{"formula": "CaGe deposited on gallium antimonide (110)", "xc": "ML-r2SCAN", "γ_int [J m⁻²]": -0.12}
{"formula": "Ru2B3 deposited on beryllium telluride (110)", "xc": "ML-r2SCAN", "γ_int [J m⁻²]": 1.41}
{"formula": "chromium diboride deposited on gallium nitride (0001)", "xc": "ML-r2SCAN", "γ_int [J m⁻²]": 2.08}
{"formula": "Ag3Sb deposited on AlGaAs2(001)", "xc": "ML-r2SCAN", "γ_int [J m⁻²]": 0.67}
{"formula": "WNi4 deposited on aluminum arsenide (001)", "xc": "ML-r2SCAN", "γ_int [J m⁻²]": 0.92}
{"formula": "dinickel germanide deposited on β-Ga2O3(001)", "xc": "ML-r2SCAN", "γ_int [J m⁻²]": 1.67}
{"formula": "iron germanide deposited on 4H-SiC(0001)", "xc": "ML-r2SCAN", "γ_int [J m⁻²]": 2.21}
{"formula": "Sc2Pt deposited on gallium phosphide (001)", "xc": "ML-r2SCAN", "γ_int [J m⁻²]": -0.45}
{"formula": "RhSn on Si(001), with segregated Sn", "xc": "ML-r2SCAN", "γ_int [J m⁻²]": 0.42}
{"formula": "molybdenum disilicide deposited on cadmium selenide (000-1)", "xc": "ML-r2SCAN", "γ_int [J m⁻²]": 1.83}
{"formula": "RhIn deposited on O-terminated diamond(001)", "xc": "ML-r2SCAN", "γ_int [J m⁻²]": -1.62}
{"formula": "TiPdGe deposited on Ga2AsSb(001)", "xc": "ML-r2SCAN", "γ_int [J m⁻²]": 0.74}
{"formula": "V3Ge deposited on 4H-SiC(0001)", "xc": "ML-r2SCAN", "γ_int [J m⁻²]": 1.91}
{"formula": "Pd2Ge deposited on c-BN(110)", "xc": "ML-r2SCAN", "γ_int [J m⁻²]": 4.07}
{"formula": "titanium diboride deposited on silicon(111), with In segregation", "xc": "ML-r2SCAN", "γ_int [J m⁻²]": 2.04}
{"formula": "trivanadium silicide deposited on gallium nitride (0001)", "xc": "ML-r2SCAN", "γ_int [J m⁻²]": 1.02}